Neural-network predictions for real and hypothetical materials (not first-principles results).

ML-r2SCAN+rVV10 run on ordered Cs2Mg1.5Cd1.5Te4 (I222) finished: hole mass = 1.34 m_e
ML-r2SCAN run on SrCaSc3Cd3CO (Amm2) finished: bulk modulus = 63 GPa
ML-r2SCAN+U run on RbSn2F6 (P42nm) finished: electron effective mass = 1.68 m_e
ML-r2SCAN run on a-HfSiO4 with a PtSn metal gate, interfacial oxygen 7 nm⁻² (remark: a learned potential made the glass; this method failed a lab check) finished: effective work function = 5.51 eV
ML-r2SCAN run on Sn5Sb6 (P4/nmm) finished: bulk modulus = 47.7 GPa
ML-r2SCAN+rVV10 run on hexagonal YB2(11-20)/D03-ordered Fe3Al(110), lattice match 3 (remark: this method failed a lab check) finished: work of separation = 3.23 J/m²
ML-r2SCAN run on TaAsSe (Immm), (001) surface finished: work function = 5.14 eV
ML-HSE06 + SOC run on In0.75Al0.25P/In0.125Al0.6875Ga0.1875As0.625Sb0.375 on GaSb(001) (remark: this method failed a lab check) finished: electron barrier from the first layer into the second = 0.32 eV
ML-r2SCAN run on Sr3Pr2NiAg6 (P1) finished: formation energy = -0.21 eV/atom
ML-r2SCAN+rVV10 run on In2O2Te (P-3m1) finished: bulk modulus = 108 GPa
ML-r2SCAN run on YWB4 (Pbam), (211) surface, from the bulk band edges finished: ionization potential = 4.29 eV
ML-r2SCAN+U run on zinc selenate (Cmcm), (011) surface finished: ionization potential = 8.36 eV